Estimates, from a fitted model

Each compound, then its ML-estimated total thermal conductivity [W/(m K)]
Ni0.8Cu0.2Bi = 25.6
RbMgBi = 2.57
Be2ZnS3 = 13.5
BaIn4Se7 = 0.56
PbLu2Si2O8 = 2.08
Ca3GeTe4 (space group No. 123) = 1.26
CrAsAl3 = 3.58
CaBiPbSe3F = 0.73
Cu0.297Ag0.7139Li0.0221In1.011Te1.956 = 1.20
Cr0.9Bi0.1 = 6.1
TiSeS6 = 1.54
Y3Al2Sn4 = 16.9
Zn2Ru = 28.8
BeAl1.97Cr0.03O4 = 26.8
Lu2Co12P7 = 3.44
Al0.064Si0.8911Ge0.0569H0.018O2 = 4.42
Ba6TiO8 = 1.10
GaSi2HO6 (space group P-1) = 4.74
Te6CCl18 = 0.61
TiC0.14N0.7392O0.0308 (space group No. 225) = 37.7
Na3RbS2 = 2.50
Co0.2Fe1.8O3 = 8.4
Cu3NbS3.71Se0.29 = 3.22
BaV2SO9 = 1.82